Machine-learning estimates for real and hypothetical materials (not calculations):

compound & theory & Ev(YBO₃) - Ev(PbS) [eV] \\
\hline
orthorhombic YBO₃ (100)/cubic PbS (110) junction, coincidence cell 3 & ML-r2SCAN+rVV10 with HSE06 band edges & -3.04 \\